These calculated values have been blurred a little, so none is exact.

Within approximate hybrid DFT (HSE06), the migration barrier for 3D diffusion for vacancy-assisted diffusion of substitutional Si on Ga sites in gallium(III) phosphide (q = -2) comes to about 2.53 eV.
The approximate DFT (r2SCAN) value of the migration barrier for 3D diffusion for vacancy-assisted diffusion of substitutional In on Ti sites in rutile titania (q = -5) (remark: The guest and the vacancy have formal charges of one sign, so they may repel, and be kept together only by the definition) is 1.93 eV.
The value we adopt for the approximate DFT (r2SCAN) migration barrier for 3D diffusion of vacancy-assisted diffusion of substitutional Nb on Pt sites in platinum (remark: The lowest form has the vacancy as far from the guest as the definition allows, so they may repel, and be kept together only by the definition) is 2.04 eV.
As for Te migration by the vacancy mechanism in AlAs (F-43m, zinc-blende, on As's site, paired with a vacancy of As, charge +2) (remark: The guest and the vacancy have formal charges of one sign, so they may repel, and be kept together only by the definition), the migration barrier for 3D diffusion with approximate DFT (r2SCAN) comes out at about 2.5 eV.
